Properties predicted by machine learning for materials that may not exist:

formula; space group; theory; plasma frequency [eV]
YPt5Sn2; Immm, #71; ML-r2SCAN; 3.79
La12PdGa3; Pmmm, #47; ML-r2SCAN; 2.33